Properties predicted by machine learning for known or invented materials (not simulated directly).

compound	space group	system	functional	ionisation energy [eV]
BaCd2O3	P-3m1	(10-10) surface plane, from the bulk band edges	ML-r²SCAN	4.56
MnS	F-43m	(210) surface plane, from the bulk band edges	ML-r²SCAN	6.29